Estimated by a model fitted to DFT

## rutile IrO2(100) grown on tetragonal TaMoN(001)
ML-predicted r²SCAN+rVV10 results
work of separation: 3.03 J/m^2

## fcc Au(110) grown on rhombohedral SrNiF6(11-20)
ML-predicted r²SCAN+rVV10 results
remark: this method failed a lab check: work of separation
work of separation: 1.21 J/m^2